Neural-network predictions (not calculations):

ML-r²SCAN predicts that a TmCoTe$_{2}$Se(010) slab (space group Pnma) has an energy of hydrogen adsorption with the regularized-restored SCAN (r²SCAN) functional of 0.09 eV.
ML-RPBE predicts that the (211) surface of Ca6ZrO8 (space group Fm-3m) has a ΔE_H (RPBE) of -0.31 eV.
ML-RPBE predicts that a Zr$_{5}$Ge$_{2}$Te(112) slab (space group I4/mcm) has a CO adsorption energy using the revised PBE functional of Hammer, Hansen and Nørskov of -2.76 eV.
an ML model of the study of adsorption in HSE06+D4 (starting from r2SCAN's structures) gives a W$_{5}$FeSi$_{12}$(011) slab (space group P2/m) an E$_{ads}$(H) from HSE06+D4 of -0.71 eV.
an ML model of the study of adsorption in HSE06 (starting from r2SCAN+rVV10's structures) gives the (101) surface of Ca5Ga6O14 (space group P21/c) an E$_{ads}$(S) from HSE06 of 0.30 eV.
ML-r²SCAN predicts that a Ti$_{8}$Al$_{3}$GaCu$_{4}$(111) slab (space group Fm$\bar{3}$m) has an energy of oxygen adsorption with the regularized-restored SCAN (r²SCAN) functional of -3.28 eV.
ML-RPBE gives a Co$_{4}$O(110) slab (space group I4/m) an OH adsorption energy using the revised PBE functional of Hammer, Hansen and Nørskov of -0.09 eV.
ML-r²SCAN predicts that a Zn$_{2}$Si(10$\bar{1}$0) slab (space group P$\bar{6}$2m) has an energy of hydrogen adsorption with the regularized-restored SCAN (r²SCAN) functional of -0.09 eV.
ML-r²SCAN gives the (01-15) surface of Hf2FeCo3 (space group R-3m) an OH adsorption energy using the regularized-restored SCAN (r²SCAN) functional of -2.13 eV.
ML-r²SCAN gives the (001) surface of Ag7Se2S2 (space group Cm) a H$_{2}$O adsorption energy using the regularized-restored SCAN (r²SCAN) functional of -0.39 eV.
ML-r²SCAN predicts that a Bi$_{12}$ScO$_{20}$(110) slab (space group I23) has a CH$_{3}$ adsorption energy using the regularized-restored SCAN (r²SCAN) functional of -0.52 eV.
ML-r²SCAN predicts that a Sr$_{2}$Si$_{5}$P$_{3}$Rh$_{12}$(20$\bar{2}$1) slab (space group P$\bar{6}$m2) has a CO adsorption energy using the regularized-restored SCAN (r²SCAN) functional of -2.37 eV.
ML-RPBE predicts that a Cr$_{2}$NiC(10$\bar{1}$0) slab (space group P6$_{3}$/mmc) has a ΔE_H (RPBE) of -0.48 eV.
ML-r²SCAN gives a Bi$_{3}$TeS$_{2}$(0001) slab (space group P$\bar{3}$m1) an energy of chlorine adsorption with the regularized-restored SCAN (r²SCAN) functional of 0.36 eV.
ML-RPBE gives a BaMgAg$_{2}$(011) slab (space group Pmmn) a ΔE_H (RPBE) of -0.21 eV.
ML-RPBE predicts that a CrAu$_{5}$(001) slab (space group C2/m) has a ΔE_O (RPBE) of 2.11 eV.